Surrogate-model predictions

Within estimated r2SCAN+rVV10, Cs (110) [Im-3m]/MgPd (110) [Pm-3m] is found to have a work of separation of 0.77 J/m². Within estimated r2SCAN+rVV10, P6/mmm YSi2(11-20) on Cmc21 Cs2S3(110) (remark: this method failed a lab check: work of separation) is found to have a work of separation of 0.51 J/m². CaH2 (100) [Pnma]/CoF2 (100) [P4_2/mnm] was studied in estimated r2SCAN+rVV10, where its work of separation equals 1.63 J/m². Within estimated r2SCAN+rVV10, NbP (001) [I4_1md]/CeO2 (111) [Fm-3m] (remark: this method failed a lab check: work of separation) is found to have a work of separation of 3.07 J/m². Pnma Cr3C(010) on Pnma Cr3C2(001) was studied in estimated r2SCAN+rVV10, where its work of separation equals 5.9 J/m². Within estimated r2SCAN+rVV10, Fm-3m Co2MnSn(100) on I4/mmm Ca4P2O(001) (remark: this method failed a lab check: work of separation) is found to have a work of separation of 1.93 J/m². Im-3m W(111) on Pm-3m ZrIr3(110) was studied in estimated r2SCAN+rVV10, where its work of separation equals 6.51 J/m². Mg (0001) [P6_3/mmc]/CuMnAs (100) [P4/nmm] was studied in estimated r2SCAN+rVV10, where its work of separation equals 1.69 J/m². Within estimated r2SCAN+rVV10, Na (110) [Im-3m]/SrGa4 (103) [I4/mmm] is found to have a work of separation of 0.93 J/m². Within estimated r2SCAN+rVV10, a film of Pd (001) on HfN (001) (remark: this method has passed no lab check, and failed one on pairs that react) is found to have a work of separation of 4.04 J/m². CaSnO3 (100) [Pnma]/Ag2SO4 (011) [Fddd] was studied in estimated r2SCAN+rVV10, where its work of separation equals 1.09 J/m². Within estimated r2SCAN+rVV10, P63mc ZnO(10-10) on P2/c Lu2WO6(001) is found to have a work of separation of 2.15 J/m². Within estimated r2SCAN+rVV10, LaP (100) [Fm-3m]/MnO (100) [Fm-3m] is found to have a work of separation of 1.04 J/m². Within estimated r2SCAN+rVV10, FeSi (110) [P2_13]/Ba2ZnN2 (110) [I4/mmm] is found to have a work of separation of 1.92 J/m². P-62m TaN(10-11) on Im-3m K(110) was studied in estimated r2SCAN+rVV10, where its work of separation equals 1.06 J/m². ZrO2 (110) [P2_1/c]/Sr4P2O (101) [I4/mmm] was studied in estimated r2SCAN+rVV10, where its work of separation equals 1.42 J/m². Within estimated r2SCAN+rVV10, a film of Tl (0001) on Ni2B (101) (remark: this method has passed no lab check, and failed one on pairs that react) is found to have a work of separation of 2.11 J/m². Within estimated r2SCAN+rVV10, Fm-3m Pd(100) on Fm-3m ZrN(100) is found to have a work of separation of 3.38 J/m². P63/mmc Ru(10-10) on Pnma HfSi(210) was studied in estimated r2SCAN+rVV10, where its work of separation equals 4.27 J/m². Within estimated r2SCAN+rVV10, Ac (110) [Fm-3m]/Pb2ZrTiO6 (100) [I4mm] [perovskite (110)] (remark: this method failed a lab check: work of separation) is found to have a work of separation of 2.76 J/m². Within estimated r2SCAN+rVV10, Nb3Te4 (10-10) [P6_3/m]/ZrO2 (111) [Fm-3m] (remark: this method failed a lab check: work of separation) is found to have a work of separation of 1.12 J/m². Within estimated r2SCAN+rVV10, Mo (111) [Im-3m]/Ni3S2 (01-12) [R32] is found to have a work of separation of 4.18 J/m². Nb2B3 (010) [Cmcm]/Tm (0001) [P6_3/mmc] was studied in estimated r2SCAN+rVV10, where its work of separation equals 3.53 J/m². YOF (0001) [R-3m]/MgGeP2 (110) [I-42d] was studied in estimated r2SCAN+rVV10, where its work of separation equals 0.42 J/m². Cu (110) [Fm-3m]/NaCl (100) [Fm-3m] was studied in estimated r2SCAN+rVV10 (remark: this method failed a lab check: work of separation), where its work of separation equals 0.46 J/m². Within estimated r2SCAN+rVV10, Te2O5 (100) [P2_1]/LaCuOSe (101) [P4/nmm] is found to have a work of separation of 1.21 J/m². Within estimated r2SCAN+rVV10, MoSi2 (101) [I4/mmm]/PaN (111) [Fm-3m] is found to have a work of separation of 3.92 J/m². Within estimated r2SCAN+rVV10, P63/mmc Ta2GaC(0001) on Pm-3m Ba3SnO(110) is found to have a work of separation of 1.48 J/m². K2PdCl4 (100) [P4/mmm]/Bi2Se3 (0001) [R-3m] was studied in estimated r2SCAN+rVV10, where its work of separation equals 0.17 J/m². NaN3 (11-20) [R-3m]/CaSe (100) [Fm-3m] was studied in estimated r2SCAN+rVV10, where its work of separation equals 0.39 J/m². I4/mcm CuAl2(211) on Pm-3m TlCl(100) was studied in estimated r2SCAN+rVV10 (remark: this method failed a lab check: work of separation), where its work of separation equals 0.49 J/m². La2O3 (01-11) [P-3m1]/Bi2Se3 (0001) [R-3m] was studied in estimated r2SCAN+rVV10, where its work of separation equals 0.45 J/m².